A fitted model's guesses for real and hypothetical materials

With ML-r2SCAN, we obtain for yavapaiite-type BaTi(PO4)2 an ion-clamped dielectric constant (r²SCAN) of 3.26.

With ML-r2SCAN, we obtain for the Si–W antisite pair in sodium tungsten silicide (NaWSi2) (space group C2/m, No. 12) (charge: 0) a swap energy ΔE_swap for two nearby atoms of 2.69 eV.

Calculations on C24H32FeCl8O4 (space group P-1, No. 2) with ML-r2SCAN+rVV10 yield a bulk elastic modulus of 13.6 GPa.

With ML-r2SCAN+rVV10 with HSE06 band edges, we obtain for CuPd (110) on PbF2 (111) an Ec − EF at the interface of 2.65 eV.